Surrogate-model predictions

Al on Hf's site next to interstitial Be in HfZrO4 (space group Pc) (an ordered alloy) was studied in ML-predicted DFT-HSE06, where its binding energy for Fermi energy at mid-gap (positive if bound) equals 1.33 eV. Within ML-predicted DFT-r2SCAN, manganese interstitial migration in HfSiO₄ (space group I4₁/amd) (zircon-type, +3 charge state) is found to have a migration barrier of 0.61 eV. Within ML-estimated DFT-HSE06, the complex formed by a calcium-for-indium substitution and an interstitial cobalt atom in bixbyite In₂O₃ (space group Ia-3) is found to have a binding energy for Ca_In⁻¹ + Coᵢ⁺³ → (Ca_In–Coᵢ)⁺² (positive if bound) of 1.72 eV. The complex formed by a calcium-for-lanthanum substitution and an interstitial fluorine atom in rhombohedral LaAlO₃ (space group R-3c) was studied in ML-predicted DFT-HSE06, where its binding energy for Ca_La⁻¹ + Fᵢ⁺¹ → (Ca_La–Fᵢ)⁰ (positive if bound) equals 0.75 eV. Within ML-estimated DFT-HSE06, Mg on Ti's site next to interstitial Cr in tetragonal SrTiO3 (space group I4/mcm) is found to have a binding energy for Mg_Ti⁻² + Crᵢ⁺³ → (Mg_Ti–Crᵢ)⁺¹ (positive if bound) of 0.66 eV. P on Al's site next to Zn on Al's site in wurtzite AlN (space group P63mc) was studied in surrogate DFT-HSE06, where its binding energy for P_Al⁻² + Zn_Al⁻¹ → (P_Al–Zn_Al)⁻³ (positive if bound) equals -0.63 eV. Within ML-estimated DFT-HSE06, the complex formed by a niobium-for-gallium substitution and a silicon-for-arsenic substitution in zinc-blende GaAs is found to have a binding energy for Nb_Ga⁰ + Si_As⁻¹ → (Nb_Ga–Si_As)⁻¹ (positive if bound) of 0.07 eV. Within ML-DFT-HSE06, the complex formed by an iodine-for-oxygen substitution and an interstitial lithium atom in monoclinic ZrO₂ (remark: shallow levels aren't counted) is found to have a (+2/+4) defect level above the top of the valence band of 0.64 eV.